Estimates, from a fitted model

For each compound: ML-estimated volume per atom V₀ [Å³/atom]; ML-estimated formation enthalpy [eV/atom]; ML-estimated heat conductivity [W/(m K)]
BFe$_{2}$O$_{12}$V$_{3}$: 12.61, -2.20, 3.9
CeSnTePd2: 22.8, -0.94, 7.1
Cl$_{3}$F$_{9}$N$_{3}$Tl: 17.52, -0.68, 0.74
Tl$_{3}$Yb: 26.4, -0.31, 37
Fe$_{2}$Li$_{8}$O$_{7}$: 9.83, -2.05, 7.4
Ce2Ti4Br2O11: 14.10, -3.23, 2.3
B$_{4}$O$_{17}$Sn$_{2}$SrTb$_{4}$: 11.80, -3.11, 2.3
Pn-3 CuTi6Br14: 26.0, -1.35, 1.0
NdCu12Ni7: 12.52, -0.09, 58
LaPb$_{3}$Ru: 25.9, -0.40, 11
Ni8BiP5: 12.71, -0.48, 13
Hg$_{4}$NbV$_{2}$: 18.45, 0.06, 10
LiNb$_{0.32}$Ta$_{0.68}$O$_{3}$: 10.55, -2.90, 3.4
Ba$_{2}$BiO$_{11}$P$_{3}$: 14.50, -2.69, 1.4
Cd$_{4}$Co$_{2}$Na (#136): 19.12, 0.02, 18
MnO$_{14}$Re$_{3}$W$_{2}$: 12.28, -1.93, 3.4